Approximate values: calculated results with some random noise added.

The approximate DFT-HSE06 value of the metastable trap depth Ec − Et (-/2-) for the Si_Zr-O_i complex in monoclinic zirconium dioxide is about 2.94 eV.
When Na on Zn's site next to a vacancy of S in zinc-blende ZnS (F-43m) is treated with approximate DFT-r2SCAN, the trap level Et − Ev (+/-) is about 1.56 eV.
Next is the Sb(01-12)/monolayer SnS2 junction, where approximate r²SCAN+rVV10 puts the unrelaxed work of adhesion at about 0.1 J/m2.
Approximate DFT-r2SCAN energy barrier for migration within the (0 0 1) plane for Ti migration by the interstitial mechanism in ZnO (P63mc, wurtzite, charge +4) (remark: In r2SCAN a form with the displaced host atom further from the guest, or the host further rearranged, lies up to 0.5 eV below the lowest compact form): 1.15 eV.
The value we adopt for the approximate DFT-r2SCAN highest solute-jump saddle-point energy Esp of the Cl–vacancy pair moving on the Se sublattice in zinc-blende ZnSe (+3 charge state) (remark: The guest and the vacancy have formal charges of one sign, so they may repel, and be kept together only by the definition) is about 0.83 eV.
With the approximate DFT-r2SCAN functional, the dopant energy at the interface relative to that in bulk GaAs for Sc incorporated on Al or Ga sites at the Al0.25Ga0.75As/GaAs(001) heterojunction interface (1.56×10¹⁴ per cm²) works out to 0.00 eV.
If approximate HSE06 with spin–orbit coupling is used for the indium impurity occupying silicon site 2 in plane 3, surrounded by 4 Si, at an amorphous Ti0.33Si0.67 contact on silicon (sample 4), the resulting segregation energy with respect to a bulk site is about -0.27 eV.
